Surrogate-model predictions

Task: estimate the ML-predicted r2SCAN+rVV10 result for the cubic Ir3Ge7 (100)/tetragonal SmSF (001) interface (remark: this method failed a lab check: work of separation).
Answer: work of separation 1 J/m²

Task: estimate the ML-predicted r2SCAN+rVV10 result for P-6m2 MoP(0001) on I4/mmm Na2HgO2(001) (remark: this method failed a lab check: work of separation).
Answer: work of separation 2.9 J/m²

Task: estimate the ML-predicted r2SCAN+rVV10 result for the face-centered cubic Ni (100)/hexagonal Re (0001) interface.
Answer: work of separation 5.6 J/m²

Q: What does ML-predicted r2SCAN+rVV10 give for CuAu (101) bonded to VSi-terminated A15-type V3Si (001) (remark: this method has passed no lab check, and failed one on pairs that react)?
A: The work of separation is 3.4 J/m².

Task: estimate the ML-predicted r2SCAN+rVV10 result for the orthorhombic FeAl6 (001)/hexagonal NbSi2 (10-10) interface.
Answer: work of separation 3.2 J/m²

Q: What does ML-predicted r2SCAN+rVV10 give for the cubic BaMoO3 (100)/monoclinic In6S7 (101) interface (remark: this method failed a lab check: work of separation)?
A: The work of separation is 1 J/m².

Q: What does ML-predicted r2SCAN+rVV10 give for the hexagonal Ru (0001)/orthorhombic Si2N2O (100) interface (remark: this method failed a lab check: work of separation)?
A: The work of separation is 2.7 J/m².

Task: estimate the ML-predicted r2SCAN+rVV10 result for the cubic Fe4N (100)/trigonal Sm2O2Se (01-11) interface (remark: this method failed a lab check: work of separation).
Answer: work of separation 2.2 J/m²

Task: estimate the ML-predicted r2SCAN+rVV10 result for the tetragonal Nb3B2 (100)/β-Mo2N (100) interface.
Answer: work of separation 4.4 J/m²

Task: estimate the ML-predicted r2SCAN+rVV10 result for P6/mmm NbB2(0001) on C2/m Nb6C5(11-1).
Answer: work of separation 4.2 J/m²

Task: estimate the ML-predicted r2SCAN+rVV10 result for the bcc K (110)/orthorhombic BaPd (010) interface.
Answer: work of separation 0.4 J/m²

Task: estimate the ML-predicted r2SCAN+rVV10 result for I4/mcm V5Si3(101) on F-43m InP(110) (remark: this method failed a lab check: work of separation).
Answer: work of separation 2.6 J/m²

Q: What does ML-predicted r2SCAN+rVV10 give for TiAl (101) bonded to rock salt-type LiCl (001) (remark: this method failed a lab check: a work of adhesion's change between two substrates)?
A: The work of separation is 0.4 J/m².

Q: What does ML-predicted r2SCAN+rVV10 give for Fm-3m Al(110) on I-43m Li3NbO4(110) (remark: this method failed a lab check: work of separation)?
A: The work of separation is 1 J/m².

Task: estimate the ML-predicted r2SCAN+rVV10 result for Im-3m Fe(110) on I4/mmm Pr2O2Te(101) (remark: this method failed a lab check: work of separation).
Answer: work of separation 1.3 J/m²

Task: estimate the ML-predicted r2SCAN+rVV10 result for the tetragonal NbPd3 (001)/orthorhombic ZrGe2 (010) interface.
Answer: work of separation 4.7 J/m²

Task: estimate the ML-predicted r2SCAN+rVV10 result for the hexagonal BaAg5 (11-21)/tetragonal TaAs (001) interface.
Answer: work of separation 2.1 J/m²

Task: estimate the ML-predicted r2SCAN+rVV10 result for P4/mbm V3B2(201) on Pm-3m ZrIr3(100).
Answer: work of separation 5.8 J/m²

Q: What does ML-predicted r2SCAN+rVV10 give for the hexagonal Cr2AlC (0001)/hexagonal TaSi2 (10-10) interface?
A: The work of separation is 4.3 J/m².

Q: What does ML-predicted r2SCAN+rVV10 give for the hexagonal Ta2GaC (0001)/trigonal Ge2Sb2Te5 (0001) interface (remark: this method failed a lab check: work of separation)?
A: The work of separation is 2.4 J/m².

Q: What does ML-predicted r2SCAN+rVV10 give for the cubic Rb2Te (111)/orthorhombic BaI2 (001) interface?
A: The work of separation is 0.3 J/m².

Q: What does ML-predicted r2SCAN+rVV10 give for the α-Pt2Si (112)/rhombohedral KDyS2 (10-14) interface (remark: this method failed a lab check: work of separation)?
A: The work of separation is 1.1 J/m².

Q: What does ML-predicted r2SCAN+rVV10 give for the monoclinic Ni3Sn4 (001)/trigonal SiTe2 (0001) interface?
A: The work of separation is 1 J/m².

Task: estimate the ML-predicted r2SCAN+rVV10 result for the cubic HoTe (100)/orthorhombic PtSi (011) interface.
Answer: work of separation 1.6 J/m²

Q: What does ML-predicted r2SCAN+rVV10 give for R-3m KLaO2(0001) on P-6m2 GaSe(0001)?
A: The work of separation is 0.2 J/m².

Q: What does ML-predicted r2SCAN+rVV10 give for the tetragonal Ba2Nb5O9 (001)/tetragonal Ta2Se (001) interface?
A: The work of separation is 0.8 J/m².

Q: What does ML-predicted r2SCAN+rVV10 give for Pm-3m Ni3Si(110) on I4/mmm TiAl3(112)?
A: The work of separation is 4.6 J/m².

Task: estimate the ML-predicted r2SCAN+rVV10 result for P63/mmc Ta3AlC2(0001) on Pnma PtGe(101).
Answer: work of separation 4.1 J/m²

Task: estimate the ML-predicted r2SCAN+rVV10 result for the trigonal SiTe2 (01-11)/trigonal SrMg2N2 (0001) interface (remark: this method failed a lab check: work of separation).
Answer: work of separation 0.6 J/m²

Q: What does ML-predicted r2SCAN+rVV10 give for Pbcn FeAl3Si2(001) on P63/mmc NiAs(10-10)?
A: The work of separation is 2.4 J/m².

Task: estimate the ML-predicted r2SCAN+rVV10 result for the tetragonal Ni3P (110)/L12 HfIr3 (100) interface.
Answer: work of separation 4.2 J/m²

Task: estimate the ML-predicted r2SCAN+rVV10 result for the tetragonal YB4 (001)/cubic Xe (100) interface (remark: this method failed a lab check: work of separation).
Answer: work of separation 0.3 J/m²